HgMgS2 in P-4m2 was studied in ML-r²SCAN, where its bulk modulus B0 equals 59 GPa. Cu2MgO4 in Pmna, orthorhombic was studied in ML-r²SCAN, where its ion-clamped dielectric constant equals 7.28. Within ML-r2SCAN+rVV10, AlO6SbTe in Imma, orthorhombic is found to have a bulk modulus B0 of 172 GPa. Within ML-r²SCAN, a film of Ti3Rh5 on CdS(000-1) is found to have an interfacial energy of 0.56 J m-2.